Output of a DFT surrogate for possibly hypothetical materials

HfGa3 on Ge(111) by ML-r2SCAN => interfacial energy 0.96 J m⁻²
Mg2Au/Si(100) contact, with segregated Mg by ML-r2SCAN => interfacial energy 0.82 J m⁻²
ScGa3/SiGe(110) contact by ML-r2SCAN => interfacial energy 0.64 J m⁻²
TaRh3/Cd2SeTe(110) contact by ML-r2SCAN => interfacial energy 1.20 J m⁻²
Ti3Sb/O-terminated diamond(100) contact by ML-r2SCAN => interfacial energy -5.41 J m⁻²
Nb3Ge on AlGaN2(000-1) by ML-r2SCAN => interfacial energy 0.57 J m⁻²
Ta3Sn on CdTe(001) by ML-r2SCAN => interfacial energy 0.90 J m⁻²
PdSb/β-Ga2O3(001) contact by ML-r2SCAN => interfacial energy 1.52 J m⁻²
TaPt3/4H-SiC(0001) contact by ML-r2SCAN => interfacial energy 1.35 J m⁻²
ScPt on Ge(111) by ML-r2SCAN => interfacial energy 0.35 J m⁻²
Er/InAlAs2(110) contact by ML-r2SCAN => interfacial energy -2.94 J m⁻²
Pd2B on β-Ga2O3(100) by ML-r2SCAN => interfacial energy 1.38 J m⁻²